# Estimates from a network trained on simulations for materials that may not exist

When InTiHfOx glass (In:Ti:Hf = 43:37:20) is calculated with ML-r2SCAN+rVV10 (remark: a learned potential made the glass), the material density is 6.5 g cm⁻³.